Estimated by a model fitted to DFT

Calculations on the C_Al-Sc_Al complex in α-Al2O3 with surrogate HSE06 (remark: shallow levels aren't counted) yield a ε(+1/0) − E_V of 4.71 eV.
With ML-HSE06, we obtain for a complex of C on the Hf site and Mn at a Hf site in monoclinic HfO2 (remark: shallow levels aren't counted) a transition level above valence band (+1/0) of 1.33 eV.